According to ML-r2SCAN+U and HSE06, Ba3Fe2SO9 [P63mc] has a low-frequency dielectric constant of 20.

According to ML-r2SCAN and r2SCAN+rVV10, YbNdAtIO2 [I-42m] has a low-frequency dielectric constant of 15.

At the ML-r2SCAN level, MgBeO2 [R-3m] shows a low-frequency dielectric constant of 10.

According to ML-HSE06, BaCO3 [C2/m] has a low-frequency dielectric constant of 9.